Estimated by a model fitted to DFT

Cmcm YSi(001) on Fm-3m ThN(100); ML-predicted r2SCAN+rVV10; interfacial work of separation: 1.45 J/m2